Compound; Space group; Case; Functional; Remark; Result
CrIn2Si2F15; P4/mcc, tetragonal; single Si ↔ In site swap, charge: 0; ML-r2SCAN+U; -; energy to exchange two nearby atoms 3.11 eV
C8H2O4Cl4; P2_1/c, monoclinic; -; ML-HSE06; -; electronic permittivity 2.91
Co2Si on InGaP2(001); -; -; ML-r²SCAN; -; interface energy 1.23 J/m²
ErAs/4H-SiC (0001) stack; -; -; ML-r2SCAN with HSE06 band edges; "this method failed a lab check; 4f levels left out"; electron barrier 1.68 eV
ScNbMo4; F-43m, cubic; -; ML-HSE06; -; predicted band gap 0.00 eV
SnS monolayer on a Mo (111) electrode; -; -; ML-r2SCAN+rVV10 with HSE06 band edges; this method failed a lab check; electron barrier 0.75 eV
Ru(H) alloy at 550 K; -; -; ML-r²SCAN; -; free energy of segregation to grain boundaries -0.51 eV
In(101) on Sr2TiO4(001) (K2NiF4 structure); -; -; ML-r2SCAN+rVV10; this method failed a lab check; work of separation 0.76 J/m²
Ag (001) on top of ZnAl2O4 (001) (spinel type); -; -; ML-r2SCAN+rVV10; this method failed a lab check; work of separation 0.75 J/m²
ScZn2Si2; I4/mmm, tetragonal; -; ML-r²SCAN; -; phonon-limited resistivity at 300 K 19.2 μΩ cm
Ca6SnGe3Pb2; P-62c, hexagonal; -; ML-r²SCAN; without LO-TO splitting; highest zone-center phonon frequency 236 cm-1
Cs3TlTe2O8; P-3m1, trigonal; -; ML-r²SCAN; -; formation energy -1.35 eV/atom
CoZr2O5; Cmcm; -; ML-r2SCAN+U; -; static dielectric constant 15.1
Zr5CuIn4; P3121; -; ML-r²SCAN; -; shear modulus 49 GPa
SrHfO3/La0.5Bi0.5ScO3 heterostructure grown on PrScO3(001); -; -; an ML model of a dielectric-dependent hybrid+SOC; this method failed a lab check; electron barrier from the first layer into the second -1.30 eV
C3H10NBr; P2_1/m, monoclinic; -; ML-r²SCAN; -; static dielectric constant 4.69